Machine-learning estimates for known or invented materials.

Calculations on Ni₈Sn₁₆Pt₃Rh in C2/c with ML-r²SCAN yield a net spin moment of 0.000 μB/atom.

Calculations on MnTeSe in F4̄3m with ML-r²SCAN yield a formation energy with SOC of -0.54 eV per atom.